Machine-learning estimates, not calculations

At the surrogate HSE06 level, substitutional S on the O site with Nb on the Al sublattice as its nearest neighbour in corundum (Al2O3) (remark: shallow levels aren't counted) shows a 0/-1 thermodynamic level (from VBM) of 6.94 eV.